Machine-learning estimates, not calculations

| Compound | System | Functional | Remark | Result |
|---|---|---|---|---|
| Si (silicon) | silver-silver pair (Ag_Si–Ag_Si) | ML-HSE | shallow levels aren't counted | transition level above valence band (0/-1) 0.68 eV |
| theta-aluminum oxide | boron-lanthanum pair (B_Al–La_Al) | ML-estimated HSE | shallow levels aren't counted | transition level above valence band (0/-2) 6.55 eV |